Approximate values from a learned model (not simulated directly).

Ag2 Ir1 S4 Tl1 in Pbam
functional: ML-r2SCAN
shear modulus of elasticity: 21.8 GPa

LaGa0.75In0.25O3/AgTaO3 interface grown on LaGaO3(001)
functional: an ML model of a dielectric-dependent hybrid+SOC
remark: this method failed a lab check
hole barrier from the first layer into the second layer: -0.71 eV

Al4 Fe2 O9 in P-3c1
functional: ML-GW (G0W0@r2SCAN)
estimated band gap: 3.67 eV

C6 La6 P1 Sc7 in R-3m
functional: ML-r2SCAN, quasi-harmonic to first order
mean linear thermal expansion coefficient at room temperature from r2SCAN: 7.9 10⁻⁶/K

Cu5 Y1 Zn7 in Imm2
functional: ML-r2SCAN
formation energy per atom: -0.20 eV atom⁻¹

Ta2S3 bilayer
functional: ML-r2SCAN+rVV10
remark: this method failed a lab check
ideal work of separation: 0.368 J m⁻²

amorphous Si16Sb6S78
functional: an ML model of a learned potential
ρ: 2.08 g cm⁻³

SrN2O6(100) on top of Zn3Mo2O9(10-2)
functional: ML-r2SCAN+rVV10 with HSE06 band edges
hole barrier from the film into the substrate: -1.63 eV

B2 O1 S2 in R-3m
functional: ML-G0W0 with spin-orbit coupling
estimated band gap: 4.87 eV

KTa0.5Nb0.5O3/BaSnO3 interface grown on Ba0.5Sr0.5HfO3(001)
functional: an ML model of a dielectric-dependent hybrid+SOC
remark: this method failed a lab check
electron barrier from the first layer into the second layer: -0.48 eV

In2 O5 Sr2 in P2_1/m, (1 0 0) surface
functional: ML-r2SCAN
ionization energy: 5.49 eV

tetragonal hafnium(IV) oxide, hafnium-site chromium
functional: ML-r2SCAN with HSE06 band edges
remark: further charges may be stable
(1+/0) charge transition level above the VBM: 1.93 eV

O6 Rh1 Si1 V1 in P312, temp. 300 K
functional: ML-r2SCAN
monoisotopic lattice thermal conductivity: 15.9 W/mK

C6H5Cl2NO in P2_1/c
functional: ML-r2SCAN+rVV10
effective mass (holes): 6.3 m₀

Y3LuCu2O7 in C2221
functional: ML-r2SCAN+U
estimated band gap: 2.87 eV

Pm-3m ScF3(110) on Fm-3m PtSn2(110)
functional: ML-r2SCAN+rVV10
remark: this method failed a lab check
work of separation W_sep: 0.57 J m⁻²

BaTiO3/LaScO3 interface grown on SrTiO3(001)
functional: an ML model of a dielectric-dependent hybrid+SOC
remark: this method failed a lab check
hole barrier from the first layer into the second layer: 0.22 eV

Ag8Sn3 in C2/m
functional: ML-r2SCAN
average linear thermal expansion coefficient at room temperature: 23.3 10⁻⁶/K

MgTe/Cd0.5Mg0.5Te on CdTe(001)
functional: ML-HSE06+SOC
remark: this method failed a lab check
electron barrier from the first layer into the second layer: -0.56 eV

amorphous Zr0.56Nb0.44O2.22
functional: ML-r2SCAN with HSE06's shift
remark: a learned potential made the glass; this method failed a lab check
estimated Tauc-plot optical bandgap: 4.33 eV

As4 La3 Sc32 Si9 Te16 in R-3m
functional: ML-r2SCAN
bulk modulus K: 74 GPa

amorphous SiO2/HfO2 with an oxide layer of P
functional: ML-r2SCAN
remark: a learned potential made the glass; this method failed a lab check; the HfO2 is largely crystalline
threshold voltage shift: -0.478 V

As4 Ca3 In2 in Pm, calcium vacancy hopping, ion charge: 2, path: the easiest
functional: ML-r2SCAN+rVV10 on a learned potential's paths
migration barrier: 0.90 eV

a-SiO2 covered by Hf3Re
functional: ML-r2SCAN
remark: a learned potential made the glass
unrelaxed work of adhesion: 3.01 J m⁻²